ML-r²SCAN with HSE06 band edges gives ZnO(0001) contacted by ZrAl3 (remark: this method failed a lab check) a Φ_Bn of -0.8 eV.
ML-r²SCAN+rVV10 predicts that a dilute Mg solute in In (R-3m) has a solution energy E_sol (elemental solute reference) of 0.1 eV.
ML-r2SCAN gives GaN(0001) contacted by VIr3 an interfacial energy γ of 1.9 J m⁻².
ML-r2SCAN predicts that Ba13GaAu4O5 (P4mm) has a plasma frequency ω_p of 1.7 eV.
ML-HSE06 + spin-orbit coupling predicts that the interface of InxGa1−xAs (x = 0.375) with AlAs, coherently strained to (110)-oriented CdSe (remark: this method failed a lab check) has a valence-band edge of In0.375Ga0.625As above that of AlAs of 0.4 eV.
an ML model of the study of adsorption in HSE06+D4 (starting from r²SCAN's structures) gives a (11-22)-oriented hexagonal LaNiPd surface (P-6m2) an energy of adsorption of OH from the D4-corrected HSE06 hybrid functional of -1.9 eV.
ML-r2SCAN gives a (103)-oriented tetragonal Sc3MgRh2 surface (P4/mmm) a surface energy per unit area of 1.4 J m⁻².
ML-r²SCAN+rVV10 with HSE06 band edges predicts that GaPO4(01−12) with a Rh(001) overlayer has a Φ_Bn of 2.7 eV.
ML-r²SCAN+rVV10 predicts that hexagonal InGe3As7Se15 (P63mc) has a G-modulus of 16 GPa.
ML-r2SCAN predicts that Fe5O4Se (P63/mmc) has an E_f of -1.0 eV per atom.
ML-r²SCAN+rVV10 predicts that a (110)-oriented triclinic C2H20CuLi2N6O22Br6 surface (P-1) (from the bulk band edges) has an ionization energy of 6.6 eV.
ML-r²SCAN+rVV10 predicts that non-crystalline As26S57Se17 (remark: a learned potential made the glass) has a Young's modulus of 12 GPa.
ML-r²SCAN with HSE06 band edges predicts that c-BN(001) contacted by ScGa (remark: this method failed a lab check) has a Φ_Bn of 3.2 eV.
ML-r2SCAN predicts that amorphous SiO2/HfO2 with an oxide layer of 75% W and 25% Pb (remark: a learned potential made the glass; this method failed a lab check; the HfO2 is largely crystalline) has a ΔV_T of -0.45 V.
ML-r²SCAN+rVV10 predicts that orthorhombic ordered Rb5Si0.25Ge0.75As3 (Pnma) (remark: without LO-TO splitting) has a highest optical phonon frequency at Γ of 357 cm⁻¹.
ML-r²SCAN+rVV10 predicts that non-crystalline Pb35Si53Te12 (remark: a learned potential made the glass) has a formation energy relative to the pure elements of 0.1 eV per atom.